# Approximate values from a learned model for known or invented materials (not simulated directly)

With ML-r2SCAN, quasi-harmonic to first order, we obtain for Ge2VAl in Fm-3m a mean linear thermal expansion at 300 K by r2SCAN of 14.9 10⁻⁶/K.